Properties predicted by machine learning for real and hypothetical materials (not first-principles results)

Calculations on NbPOCl₈ [Pnma] with ML-r2SCAN+rVV10 yield a formation energy with spin-orbit coupling of -1.49 eV/atom.
With ML-r2SCAN, we obtain for Ca₂Al₂Ga₃ [C2/m] an interband ε2 (3 eV) of 15.5.
With ML-HSE06, we obtain for C13H8Br3PO [P-1] a predicted band gap with spin-orbit coupling of 3.93 eV.
With ML-r2SCAN, we obtain for BaBeSi₂As₄ [Pmn2₁] a largest shear d of 6.3 pC/N.
With ML-r2SCAN+U shifted to the HSE06 gap, we obtain for Pb2NiWO6 [Fm-3m] a birefringence at 589 nm of 0.0069.
With ML-r2SCAN+U shifted to the HSE06 gap, we obtain for LiMnCsF6 [P42nm] a refractive index at 589 nm of 1.60.
Calculations on Si₃WIr₄ [Cmmm] with ML-r2SCAN yield a permittivity at 633 nm (ε1) of 11.6.
Calculations on CsH(100) on top of tetragonal BaTiO₃(110) with ML-r2SCAN+rVV10 with HSE06 band edges yield a conduction offset (film less substrate) of 2.02 eV.
Calculations on DyY₂Al₃In₂Hg₇ [Cm] with ML-r2SCAN yield an interband ε2 (3 eV) of 15.6.
Calculations on VW₃Se₈ [P-6m2] (at T = 300 K) with ML-r2SCAN+rVV10 yield an isochoric heat capacity of 1.86 MJ/(m³ K).
With ML-r2SCAN, we obtain for CaYAuSe₃ [P2₁/m] an interband ε2 (5 eV) of 7.96.
Calculations on Ba2MgGa2 [C2221] with ML-r2SCAN yield a least unscreened plasma energy over polarisations of 1.60 eV.